Rb4FeGa(IO3)10 (space group C2) by ML-r2SCANh => volumetric mass density 4.67 g/cm^3
Al₅In (space group C2/c) by ML-r2SCAN => volumetric mass density 3.81 g/cm^3